Estimated by a model fitted to DFT

ML-estimated HSE06 hybrid DFT predicts that tungsten substituting for gallium adjacent to germanium substituting for gallium (W_Ga–Ge_Ga) in wurtzite GaN (P6₃mc, no. 186) has a binding energy of the complex (Fermi level in the middle of the gap, energy cost of separating the pair) of -0.7 eV.
ML-predicted HSE06 hybrid DFT predicts that sodium at an interstitial site adjacent to lithium substituting for aluminum (Naᵢ–Li_Al) in wurtzite AlN (remark: shallow levels aren't counted) has a charge-state transition level (0/-1) referenced to the VBM of 1.21 eV.
ML-predicted HSE06 hybrid DFT gives manganese at an interstitial site adjacent to cobalt at an interstitial site (Mnᵢ–Coᵢ) in monoclinic HfO₂ (P2₁/c, no. 14) a binding energy of the complex (Fermi level at the host's own trapped hole's level, energy cost of separating the pair) of -3.11 eV.
estimated HSE06 hybrid DFT gives chlorine at an interstitial site adjacent to magnesium substituting for germanium (Clᵢ–Mg_Ge) in hexagonal GeO₂ a binding energy of the complex (Mg_Ge (q = -1) + Clᵢ (q = +1) ⇌ (Mg_Ge–Clᵢ) (q = 0), energy cost of separating the pair) of 2.27 eV.